ML estimates for possibly hypothetical materials

Li2AgPS4 (Pmn2_1, orthorhombic)
functional: ML-DFT (r2SCAN)
mean linear CTE at 300 K: 17.4 ×10⁻⁶ K⁻¹

MoGa6O12 (R-3, rhombohedral)
functional: ML-DFT (r2SCAN)
mean linear CTE at 300 K: 10.0 ×10⁻⁶ K⁻¹

Pd3ZrHf2O12 (P2_1, monoclinic)
functional: ML-r²SCAN, quasi-harmonic to first order
direction-averaged linear expansion coefficient α_L(300 K) computed with the r2SCAN functional: 4.6 ×10⁻⁶ K⁻¹

V2Ba3O3S4 (P6_3, hexagonal)
functional: ML-DFT (r2SCAN)
mean linear CTE at 300 K: 13.9 ×10⁻⁶ K⁻¹

Cu4LaB3O8 (R-3m, rhombohedral)
functional: ML-DFT (r2SCAN)
mean linear CTE at 300 K: 4.4 ×10⁻⁶ K⁻¹

VRbN2 (P4_2nm, tetragonal)
functional: ML-r²SCAN, quasi-harmonic to first order
direction-averaged linear expansion coefficient α_L(300 K) computed with the r2SCAN functional: 6.1 ×10⁻⁶ K⁻¹

SnMgY2N (Imma, orthorhombic)
functional: ML-DFT (r2SCAN)
mean linear CTE at 300 K: 11.1 ×10⁻⁶ K⁻¹

HgWO4 (P31m)
functional: ML-r²SCAN+U
mean linear CTE at 300 K: 10.1 ×10⁻⁶ K⁻¹

Hg4Cu3Ga2AlBa2S12 (P-1, triclinic)
functional: ML-r²SCAN, quasi-harmonic to first order
direction-averaged linear expansion coefficient α_L(300 K) computed with the r2SCAN functional: 12.8 ×10⁻⁶ K⁻¹

In6MoO12 (R-3)
functional: ML-DFT (r2SCAN)
mean linear CTE at 300 K: 9.5 ×10⁻⁶ K⁻¹

VCrO4 (Cmme, orthorhombic)
functional: ML-r²SCAN+U
mean linear CTE at 300 K: 3.7 ×10⁻⁶ K⁻¹

Mg3Fe2Cu2As6Ir2 (I4/mmm, tetragonal)
functional: ML-DFT (r2SCAN)
mean linear CTE at 300 K: 14.0 ×10⁻⁶ K⁻¹

LaInGaO4 (P21/m)
functional: ML-r²SCAN, quasi-harmonic to first order
direction-averaged linear expansion coefficient α_L(300 K) computed with the r2SCAN functional: 8.5 ×10⁻⁶ K⁻¹

Ni4GeB (P2_1/m, monoclinic)
functional: ML-DFT (r2SCAN)
mean linear CTE at 300 K: 11.9 ×10⁻⁶ K⁻¹

AsP5Ir4S3 (Pmm2, orthorhombic)
functional: ML-r²SCAN, quasi-harmonic to first order
direction-averaged linear expansion coefficient α_L(300 K) computed with the r2SCAN functional: 5.4 ×10⁻⁶ K⁻¹

PdCa4O5 (P4_2/m, tetragonal)
functional: ML-r²SCAN, quasi-harmonic to first order
direction-averaged linear expansion coefficient α_L(300 K) computed with the r2SCAN functional: 12.0 ×10⁻⁶ K⁻¹

Ni3ZnO4 (P4/mmm, tetragonal)
functional: ML-r²SCAN, quasi-harmonic to first order
direction-averaged linear expansion coefficient α_L(300 K) computed with the r2SCAN functional: 10.1 ×10⁻⁶ K⁻¹

Mg4Cu7Ge6Ir8 (Im-3m, cubic)
functional: ML-r²SCAN, quasi-harmonic to first order
direction-averaged linear expansion coefficient α_L(300 K) computed with the r2SCAN functional: 10.9 ×10⁻⁶ K⁻¹

WIr3TaZr3 (P2, monoclinic)
functional: ML-r²SCAN, quasi-harmonic to first order
direction-averaged linear expansion coefficient α_L(300 K) computed with the r2SCAN functional: 6.4 ×10⁻⁶ K⁻¹

Tc2ZnMgO6 (R3, rhombohedral)
functional: ML-r²SCAN, quasi-harmonic to first order
direction-averaged linear expansion coefficient α_L(300 K) computed with the r2SCAN functional: 6.6 ×10⁻⁶ K⁻¹

NiZrGe (Pnma, orthorhombic)
functional: ML-DFT (r2SCAN)
mean linear CTE at 300 K: 9.5 ×10⁻⁶ K⁻¹

Mn4WSc (F-43m, cubic)
functional: ML-r²SCAN, quasi-harmonic to first order
direction-averaged linear expansion coefficient α_L(300 K) computed with the r2SCAN functional: 11.3 ×10⁻⁶ K⁻¹

ScPrO3 (Pnma, orthorhombic)
functional: ML-r²SCAN, quasi-harmonic to first order
direction-averaged linear expansion coefficient α_L(300 K) computed with the r2SCAN functional: 7.4 ×10⁻⁶ K⁻¹

Y2Co2In (C2/c)
functional: ML-r²SCAN, quasi-harmonic to first order
direction-averaged linear expansion coefficient α_L(300 K) computed with the r2SCAN functional: 11.7 ×10⁻⁶ K⁻¹

MnPd (P4/mmm, tetragonal)
functional: ML-DFT (r2SCAN)
mean linear CTE at 300 K: 12.7 ×10⁻⁶ K⁻¹

Fe3B2 (Immm, orthorhombic)
functional: ML-DFT (r2SCAN)
mean linear CTE at 300 K: 8.0 ×10⁻⁶ K⁻¹

NbWC2 (R-3m, rhombohedral)
functional: ML-r²SCAN, quasi-harmonic to first order
direction-averaged linear expansion coefficient α_L(300 K) computed with the r2SCAN functional: 6.5 ×10⁻⁶ K⁻¹

Ag19Cu6Al6Y3 (P4/mmm, tetragonal)
functional: ML-r²SCAN, quasi-harmonic to first order
direction-averaged linear expansion coefficient α_L(300 K) computed with the r2SCAN functional: 17.5 ×10⁻⁶ K⁻¹

Tb5Sb3 (P6_3/mcm, hexagonal)
functional: ML-r²SCAN+rVV10, quasi-harmonic to first order
direction-averaged linear expansion coefficient α_L(300 K) computed with the r2SCAN functional: 11.3 ×10⁻⁶ K⁻¹

Al6In6Tb4Li (Im-3m, cubic)
functional: ML-r²SCAN, quasi-harmonic to first order
direction-averaged linear expansion coefficient α_L(300 K) computed with the r2SCAN functional: 15.7 ×10⁻⁶ K⁻¹

Ti2VO7P (P1, triclinic)
functional: ML-r²SCAN, quasi-harmonic to first order
direction-averaged linear expansion coefficient α_L(300 K) computed with the r2SCAN functional: 4.4 ×10⁻⁶ K⁻¹

Mo2Mn3O6 (P-62m, hexagonal)
functional: ML-r²SCAN+U
mean linear CTE at 300 K: 7.9 ×10⁻⁶ K⁻¹